formula; method; d_min (film–substrate) [Å]
tetragonal BaS₃(100)/trigonal PtSe₂(0001); ML-r2SCAN+rVV10; 3.05